ML estimates for known or invented materials:

Compound  Space group  Functional  Static dielectric constant ε_0
CsAg3Te2  C2/m  ML-r²SCAN  14.0
AgAs3O12Ti2  R-3c  ML-r²SCAN  20.1
manganese diselenide (MnSe2)  Pa-3  ML-r²SCAN  15.2
Zn2SiO4  P-3m1  ML-r²SCAN  8.8
BiInTe3  P21/m  ML-r2SCAN and r2SCAN+rVV10  28.9
Ir5Sb5Ta4  I-4  ML-r²SCAN  22.6
Ga2MnSTe3  P1  ML-r2SCAN+rVV10 and PBEsol+U  11.5
monoclinic zinc diarsenide  -  ML-r²SCAN  12.8
F2Li6SeTe  Pbam  ML-r2SCAN and HSE06  11.1
ClH2O2Tm  P63/mmc  ML-r²SCAN  10.0
Cu3Sb4Tb3  I-43d  ML-r²SCAN  30.0
BaSn2O3  Pnna  ML-r2SCAN and HSE06  12.8